We used a machine-learned model to estimate what the named method would give for every value below; these are not calculations or measurements. Some random noise has been added.

Evaluating the bulk-to-interface transfer energy (dopant energy at the best interface site minus that in the semiconductor) for the N interstitial at the interface that Si(110) forms with ZrVSi (relaxed from COD 9008332) (remark: an idealized interface) with estimated DFT-r2SCAN gives about -1.7 eV.
The estimated DFT-r2SCAN value of the dopant segregation energy (positive if the dopant prefers the semiconductor interior to every interface site) for an extra C atom between lattice sites where Pd2Si meets SiGe(110) (remark: an idealized interface) is -2.5 eV.
We consider Sb at a site normally held by Si where ScRu meets Si(001) (remark: an idealized interface), for which the estimated DFT-r2SCAN minimum segregation energy (interface minus semiconductor interior, at the most favourable site) is -0.7 eV.
The short answer is that the estimated DFT-r2SCAN segregation energy (best interface site versus semiconductor bulk, negative values favour pile-up) for an interstitial Hf atom at the interface of Si(111) with an overlayer of PdGe (remark: an idealized interface) is -2.36 eV.
The estimated DFT-r2SCAN result for the segregation energy (final minus initial energy as the dopant leaves the semiconductor interior for the best interface site) of one Nb atom in an interstitial position sitting between the PtGe2 (CaCl2 type) film and the Si(110) surface (remark: an idealized interface) is -2.34 eV.
Next is the Cu_i defect sitting between the Hf5Si3 film and the SiGe(110) surface (remark: an idealized interface), where estimated DFT-r2SCAN puts the best-site segregation energy at about -1.3 eV.
[estimated DFT-r2SCAN] The segregation energy per dopant atom for Se on a host lattice site at an interface site in the IrGa (relaxed from COD 1523837)/Si(110) stack (remark: an idealized interface) is -1.7 eV.
The energy of segregation (dopant at the optimal interface site minus dopant in the semiconductor) that estimated DFT-r2SCAN assigns to the alpha-FeSi2/SiGe(001) interface with an extra Li atom between lattice sites (remark: an idealized interface) is about -0.9 eV.
